Machine-learning estimates, not calculations

When Cl migration by the vacancy mechanism in SiC [F-43m] (3C, on C's site, paired with a vacancy of C, charge -1) is calculated with estimated HSE06, the migration enthalpy is 4.16 eV.